Surrogate-model predictions for materials that may not exist (not simulated directly)

| compound | symmetry | functional | result |
|---|---|---|---|
| Zn4CuRh | Cmcm | ML-r2SCAN | imaginary part of the dielectric constant due to interband transitions at 1.25 eV 26.4 |
| Ba2CdAsP | Cmc21 | ML-r2SCAN+rVV10 | energy offset between the first and second valence bands 0.114 eV |